Neural-network predictions for known or invented materials

ML-r²SCAN+rVV10 with HSE06 band edges run on TaTe4(100) (P4/mcc) on top of ZnSiO3(100) (C2/c) (remark: this method failed a lab check) finished: n-type Schottky barrier = 3.30 eV